Approximate values: calculated results with some random noise added.

For reference, the approximate HSE06 hybrid DFT binding energy (positive if they attract) (between neutral defects) for a defect pair of an interstitial Li atom and a Ca substitutional on Ga (Li_i–Ca_Ga) in gallium(III) nitride is 2.4 eV.
[approximate r2SCAN meta-GGA] The unrelaxed work of separation for ZrO2 with a crystalline Hf3Ta overlayer, with 7 interfacial O atoms per nm² (remark: a learned potential made the glass) is 3.2 J/m².
For reference, the approximate HSE06 hybrid DFT binding energy (positive if they attract) (between neutral defects) for a defect pair of a La substitutional on Zr and a La substitutional on Zr (La_Zr–La_Zr) in HZO (Pc, alloy with ordered site occupancy) (remark: La_Zr–La_Zr(0) has rearranged away from the named sites; the host may rearrange around La_Zr–La_Zr(0)) is 1.0 eV.
With approximate HSE06 hybrid DFT, the transition level below conduction band (0/-1) for a defect pair of a Sc substitutional on Zr and a Ca substitutional on Zr (Sc_Zr–Ca_Zr) in m-zirconium dioxide (remark: the host may rearrange around Ca_Zr–Sc_Zr(0); the host may rearrange around Ca_Zr–Sc_Zr(-1)) is 4.92 eV.
The short answer is that the approximate HSE06 hybrid DFT binding energy (positive if they attract) (between neutral defects) for a defect pair of a N substitutional on O and a N substitutional on O (N_O–N_O) in α-stannous oxide is -0.1 eV.
The short answer is that the approximate r2SCAN with HSE06 band edges electron barrier for the SiGe(110)–Ru2Si interface is about 1.2 eV.
Question: For a defect pair of an interstitial H atom and a Sc substitutional on Mg (H_i–Sc_Mg) in magnesia (remark: at or just beyond a band edge in HSE06), what is the transition level below conduction band (0/-1) in approximate HSE06 hybrid DFT? Answer: 0.31 eV.
With exchange and correlation described by approximate r2SCAN meta-GGA, the top of the highest hop in which the guest moves for B-vacancy-assisted migration of B-site Zn in zincblende BAs (net charge -4) (remark: The guest and the vacancy have formal charges of one sign, so they may repel, and be kept together only by the definition; In r2SCAN a form with the empty site further from the guest, or the host further rearranged, lies up to 0.2 eV below the lowest compact form; The r2SCAN search in 216 sites also met a path whose top is at only about 3.1 eV) is about 1.55 eV.
Question: For In0.1875Ga0.8125As/In0.1875Ga0.8125As0.875Sb0.125 on In0.1875Ga0.8125As(001), what is the hole barrier from the first layer into the second in approximate HSE06 + spin-orbit coupling? Answer: about -0.30 eV.
